Machine-learning estimates (not calculations)

With ML-r2SCAN and r2SCAN+rVV10, we obtain for C11H16ClNO3 (P-1) a static dielectric constant ε_0 of 3.85.